Crystal & Space group & System & Theory & Remark & Result \\
\hline
Sr$_{3}$CaZn$_{8}$P$_{8}$ & I4/m & - & ML-r²SCAN & - & static dielectric constant κ 23.7 \\
ScInO$_{3}$ & I4$_{1}$22 & - & ML-r²SCAN & - & estimated bandgap 3.04 eV \\
bilayer Cu5AlI2 & - & - & ML-r²SCAN+rVV10 & this method failed a lab check & W$_{sep}$ 0.305 J/m^2 \\
GaTi2VO8 & P-3 & V migration by the interstitial mechanism, charge: 2, path: the easiest & ML-HSE06 on a learned potential's paths & - & migration energy 1.72 eV \\
AlTi$_{4}$N$_{3}$(0001) (P6$_{3}$/mmc) on top of Ba$_{2}$CaWO$_{6}$(001) (I4/m) & - & - & ML-r²SCAN+rVV10 with HSE06 band edges & this method failed a lab check & n-SBH 0.38 eV \\
amorphous In47Al22Mg17Zn14 oxide & - & - & ML-r²SCAN+rVV10 & a learned potential made the glass & formation energy E$_{f}$ -2.24 eV/atom \\
β-Ga$_{0.75}$Al$_{1.25}$O$_{3}$/β-Ga$_{1.75}$In$_{0.25}$O$_{3}$ heterojunction (substrate: β-In$_{0.25}$Ga$_{1.75}$O$_{3}$(001)) & - & - & an ML model of a dielectric-dependent hybrid + SOC & this method failed a lab check & band offset VBM(β-Al$_{1.25}$Ga$_{0.75}$O$_{3}$) − VBM(β-In$_{0.25}$Ga$_{1.75}$O$_{3}$) -0.14 eV \\
CuAl(001) (C2/m)/NbTe$_{4}$(100) (P4/mcc) & - & - & ML-r²SCAN+rVV10 & this method failed a lab check & ideal work of separation 1.20 J/m^2 \\
BiAgMgCdSe4 & P2221 & neutral Bi vacancy, Bi-rich & ML-r²SCAN & - & energy of formation 2.66 eV \\
(Ce,Sr)O$_{x}$-inserted amorphous SiO$_{2}$/HfO$_{2}$ (inserted cations: 75% Ce, 25% Sr) & - & - & ML-r²SCAN & a learned potential made the glass; this method failed a lab check; the HfO2 is largely crystalline & change in threshold voltage -0.592 V \\
BiHfCl7 & Pmc21 & at 300 K & ML-r²SCAN+rVV10 & - & κ$_{lat}$ without phonon-isotope scattering 0.55 W/(m·K) \\
amorphous Ge21As7Se72 & - & - & an ML model of a learned potential & - & volumetric mass density 3.95 g/cc \\